Machine-learning estimates, not calculations

[surrogate r2SCAN+rVV10] Pm-3m HfRu(110)/Pm-3m SrTl(100): work of separation = 2.23 J/m²
[surrogate r2SCAN+rVV10] Fm-3m Ag(110)/P6/mmm YGa2(11-20): work of separation = 2.02 J/m²
[surrogate r2SCAN+rVV10] Cmcm BaPd(111)/Pm-3m Pd3Sn(100): work of separation = 2.4 J/m²
[surrogate r2SCAN+rVV10] I4/mcm Pt3Ge(211) on Ibam SiSe2(010) (remark: this method failed a lab check: work of separation): work of separation = 0.69 J/m²
[surrogate r2SCAN+rVV10] Fm-3m CoSi2(111)/P-3m1 MgI2(0001) (remark: this method failed a lab check: work of separation): work of separation = 0.34 J/m²
[surrogate r2SCAN+rVV10] P-3m1 Ni2In3(01-11)/Fm-3m NiSi2(110): work of separation = 1.86 J/m²
[surrogate r2SCAN+rVV10] Im-3m Fe(110)/P41212 TeO2(101) (remark: this method failed a lab check: work of separation): work of separation = 2.2 J/m²
[surrogate r2SCAN+rVV10] P21/c Ba2TiO4(10-1)/F-43m InAs(110): work of separation = 1.01 J/m²